{"formula": "monoclinic bismuth indate(11-1) slab", "sg": "C2/c", "xc": "ML-r2SCAN", "ionization potential [eV]": 5.69}
{"formula": "tetragonal LiYSiS4(201) slab", "sg": "P4/nbm", "xc": "ML-r²SCAN+rVV10", "ionization potential [eV]": 6.03}